Estimates, from a fitted model

# ML-estimated bulk modulus [GPa]; ML-estimated total thermal conductivity [W/mK]; ML-estimated Young's modulus [GPa]; ML-estimated Debye temperature [K]; ML-estimated shear modulus [GPa]
Si₄N₁₅ (I-43d) is 39 24.4 73 528 29.4
NdGaS₂O is 90 1.83 106 321 41.2
NdOs₄Ge₁₂ is 150 4.87 181 335 71
Ti₃Co₂In₃ is 120 8.4 164 352 61
Er2Al4O9 is 190 8.9 275 651 110
Cs₂CoO₂ (I4/mmm) is 28 1.14 28.5 166 10.4
As₀.₈Co₆.₁₂Ni₀.₂W₀.₈₈ is 210 4.65 250 425 91
Cr₀.₁₇Fe₀.₈₃B₀.₉₂₇ is 240 19.2 357 750 145
Ir₂Se₃O₉ is 39 4.95 59 251 23.3
OHg₃ is 36 1.81 27.8 99.0 10.3
Zn₀.₈Co₀.₂S is 74 4.89 85 334 31.3
P₁₂Ru₄Ta is 190 7.6 272 548 111
S₅SiB₂ is 19 6.6 37.3 298 14.6
NbDy₂FeO₆ is 160 2.05 171 419 65
YbZnO₂ (R-3m) is 130 3.25 150 369 57
In2O18Si6Sr3 is 110 2.19 138 500 53